Approximate values: calculated results with some random noise added.

Approximate r²SCAN predicts the ΔE_seg (bulk Si → interface) for the GaP/Si(001) heterojunction with Zn replacing an interfacial Si atom (1.69×10¹⁴ per cm²) to be about -0.82 eV.
Evaluating the ΔE_seg (bulk Si → interface) for the Si0.5Ge0.5/Si(110) heterojunction with C on an interfacial Ge or Si site (1.19×10¹⁴ per cm²) (remark: the alloy is an ordered stand-in) with approximate HSE gives -0.05 eV.
We consider a substitutional Zn impurity (Al or Ga site) at the AlAs/GaAs(001) interface (1.56×10¹⁴ per cm²), for which the approximate HSE energy to transfer the dopant from the AlAs interior to the interface is about -0.2 eV.
Going by approximate r²SCAN, the ΔE_seg (bulk Ge → interface) for the Ge/Si(001) heterojunction with Tl on an interfacial Ge or Si site (0.84×10¹⁴ per cm²) should be about 0.14 eV.
The approximate HSE prediction for the energy to transfer the dopant from the GaAs interior to the interface of a substitutional Mg impurity (Al or Ga site) at the Al0.25Ga0.75As/GaAs(001) interface (1.56×10¹⁴ per cm²) is 0.00 eV.
For the In0.25Ga0.75As/GaAs(001) heterojunction with an interfacial S_As defect (1.56×10¹⁴ per cm²), the energy to transfer the dopant from the In0.25Ga0.75As interior to the interface at the approximate r²SCAN level of theory is 0.02 eV.
[approximate r²SCAN] The ΔE_seg (bulk Ge → interface) for Li as an interstitial at the interface of Ge on Si(110) (0.8×10¹⁴ per cm²) is 0.01 eV.
